Surrogate-model predictions

Task: estimate the ML-predicted r2SCAN+rVV10 result for AuSn$_4$ (110) on top of HoNiSb (110) (remark: this method failed a lab check: work of separation).
Answer: work of separation W$_{sep}$ 1.5 J m⁻²

Q: What does ML-predicted r2SCAN+rVV10 give for PdCoO$_2$ (01$\bar{1}$5) on top of ScSe (100)?
A: The work of separation W$_{sep}$ is 2.87 J m⁻².